Output of a DFT surrogate for real and hypothetical materials (not first-principles results)

We ran ML-r2SCAN meta-GGA on the (41-1) surface of O8SnTh3 (P2_1/c) and found that its ionization energy is 6.21 eV.
We ran ML-r2SCAN meta-GGA on the (001) surface of TaCO4 (Immm) and found that its ionization energy is 7.60 eV.
We ran ML-r2SCAN meta-GGA on the (021) surface of GdRbS2 (C222_1) and found that its ionization energy is 4.50 eV.
When the (10-10) surface of Al2FeO9Rh3 (P6_3/mmc) is calculated with ML-r2SCAN meta-GGA, the ionization energy is 5.19 eV.
We ran ML-r2SCAN+rVV10 on the (100) surface of Ag3CuSTe (I4_1md) and found that its ionization energy is 5.05 eV.
We ran ML-r2SCAN meta-GGA on the (100) surface of Pb2S8Zr3 (C2/m) and found that its ionization energy is 5.28 eV.
We ran ML-r2SCAN+rVV10 on the (011) surface of BiF4In2O4Sc (P2_1/c) and found that its ionization energy is 6.53 eV.
When the (100) surface of CaO3Ti (Pnma) is calculated with ML-r2SCAN meta-GGA, the ionization energy is 6.64 eV.